Surrogate-model predictions

## rutile SnO₂ (P4₂/mnm), C-Fe pair (C(O)–Feᵢ)
estimated HSE06 results
remark: shallow levels aren't counted
(+8/+6) thermodynamic transition level above the valence band edge: 0.64 eV

## wurtzite AlN (P6₃mc), Sc-Sn pair (ScAl–SnAl)
ML-predicted HSE06 results
remark: shallow levels aren't counted
(+1/−1) thermodynamic transition level above the valence band edge: 4.36 eV

## zinc-blende BN, Ge-Ge pair (GeB–GeB)
ML-HSE06 results
remark: shallow levels aren't counted
(−1/−2) thermodynamic transition level above the valence band edge: 5.78 eV

## α-Al₂O₃, C-Cu pair (CO–CuAl)
ML-HSE06 results
remark: shallow levels aren't counted
(+5/+4) thermodynamic transition level above the valence band edge: 0.49 eV

## α-quartz GeO2 (P3121), Te on O's site next to interstitial Li
surrogate HSE06 results
remark: shallow levels aren't counted
(+4/+3) thermodynamic transition level above the valence band edge: 0.21 eV

## diamond cubic Si (Fd3̄m), defect pair of the Na interstitial and the vanadium interstitial
surrogate HSE06 results
remark: shallow levels aren't counted
(+2/+1) thermodynamic transition level above the valence band edge: 0.57 eV

## wurtzite ZnO, F-P pair (FO–PZn)
estimated HSE06 results
remark: shallow levels aren't counted
(+4/+2) thermodynamic transition level above the valence band edge: 1.18 eV

## 4H-SiC (P63mc), Au on Si's site next to Mg on Si's site
estimated HSE06 results
remark: shallow levels aren't counted
(−3/−4) thermodynamic transition level above the valence band edge: 2.75 eV

## m-HfO₂, As-Li pair (As(Hf)–Liᵢ)
ML-estimated HSE06 results
remark: shallow levels aren't counted
(+2/0) thermodynamic transition level above the valence band edge: 3.03 eV

## beta-Si₃N₄, Lu-Be pair (Lu(Si)–Beᵢ)
estimated HSE06 results
remark: shallow levels aren't counted
(+1/−1) thermodynamic transition level above the valence band edge: 4.12 eV

## ZnGaInO₄ (P2/m), N-Be pair (N(O)–Beᵢ), alloy in an ordered configuration
ML-predicted HSE06 results
remark: shallow levels aren't counted
(+2/+1) thermodynamic transition level above the valence band edge: 0.53 eV

## zinc-blende GaSb (F4̄3m), Ga-Ti pair (GaSb–TiGa)
estimated HSE06 results
remark: shallow levels aren't counted
acceptor ionization energy (0/−1): 0.03 eV

## baddeleyite (ZrO₂), In-Y pair (InZr–YZr)
ML-predicted HSE06 results
remark: shallow levels aren't counted
(0/−2) thermodynamic transition level above the valence band edge: 1.17 eV

## bixbyite In₂O₃ (Ia3̄), Mo-Co pair (Mo(In)–Coᵢ)
ML-predicted HSE06 results
remark: shallow levels aren't counted
(+4/+3) thermodynamic transition level above the valence band edge: 1.36 eV

## anatase TiO₂ (I4₁/amd), Ga-In pair (GaTi–InTi)
ML-HSE06 results
remark: shallow levels aren't counted
(+1/0) thermodynamic transition level above the valence band edge: 0.65 eV

## zinc-blende SiGe (F-43m), C on Si's site next to Fe on Ge's site, an ordered alloy
ML-predicted HSE06 results
remark: shallow levels aren't counted
(+1/0) thermodynamic transition level above the valence band edge: 0.16 eV

## 2H-WSe2 (P63/mmc), Al on W's site next to a vacancy of W
ML-predicted HSE06 results
remark: shallow levels aren't counted
(−1/−2) thermodynamic transition level above the valence band edge: 0.66 eV

## MgO (Fm-3m), Be on Mg's site next to a vacancy of O
ML-predicted HSE06 results
remark: shallow levels aren't counted
(+2/+1) thermodynamic transition level above the valence band edge: 3.03 eV

## zinc-blende GaP (F-43m), Ca on Ga's site next to I on P's site
ML-estimated HSE06 results
remark: shallow levels aren't counted
(+1/−1) thermodynamic transition level above the valence band edge: 2.22 eV

## HfSiO4 (I41/amd), Al on Si's site next to interstitial Mn
ML-estimated HSE06 results
remark: shallow levels aren't counted
(+3/+2) thermodynamic transition level above the valence band edge: 1.64 eV

## CuAu-I ordered InGaAs2 (P-4m2), Al on Ga's site next to W on In's site, an ordered alloy
ML-estimated HSE06 results
remark: shallow levels aren't counted
(+3/+2) thermodynamic transition level above the valence band edge: 0.04 eV

## cubic diamond (C), Si-Sn pair (SiC–SnC)
ML-estimated HSE06 results
remark: shallow levels aren't counted
(+2/+1) thermodynamic transition level above the valence band edge: 0.2 eV

## diamond-cubic Ge, defect pair of a substitutional Sn dopant and the vanadium interstitial
ML-HSE06 results
remark: shallow levels aren't counted
(+2/+1) thermodynamic transition level above the valence band edge: 0.25 eV

## ZrHfO₄ (Pc), Be-vacancy pair (BeHf–VO), alloy in an ordered configuration
estimated HSE06 results
remark: shallow levels aren't counted
(−1/−2) thermodynamic transition level above the valence band edge: 4.66 eV

## α-quartz SiO₂ (P3₂21), Ag-C pair (AgSi–CSi)
ML-HSE06 results
remark: shallow levels aren't counted
acceptor ionization energy (0/−1): 1.95 eV

## cubic Sc₂O₃ (Ia3̄), Sn-Ta pair (SnSc–TaSc)
ML-HSE06 results
remark: shallow levels aren't counted
(−2/−3) thermodynamic transition level above the valence band edge: 5.67 eV

## zinc-blende GaAs (F-43m), Si on As's site next to interstitial N
ML-predicted HSE06 results
remark: shallow levels aren't counted
acceptor ionization energy (0/−1): 0.94 eV

## cubic BAs (F4̄3m), Zr-vacancy pair (ZrB–VB)
surrogate HSE06 results
remark: shallow levels aren't counted
(+1/0) thermodynamic transition level above the valence band edge: 0.22 eV

## zinc-blende ZnSe (F4̄3m), Al-Ti pair (AlZn–TiZn)
ML-predicted HSE06 results
remark: shallow levels aren't counted
(+2/+1) thermodynamic transition level above the valence band edge: 1.22 eV